| compound | symmetry | method | interband ε2 (2 eV) |
|---|---|---|---|
| Ti5Ni4P4 | I4/m, No. 87 | ML-r²SCAN | 18 |